Neural-network predictions for possibly hypothetical materials (not calculations):

Calculations on KPd<sub>2</sub>H<sub>3</sub>As<sub>2</sub>O<sub>8</sub>F<sub>2</sub> (C2/m) with ML-r²SCAN yield a universal anisotropy factor A<sub>U</sub> of 1.92. With ML-r2SCAN+rVV10, we obtain for Tl<sub>2</sub>Ge<sub>2</sub>Te<sub>5</sub> (C2/c) a predicted change in band gap per unit volumetric strain of 3.85 eV.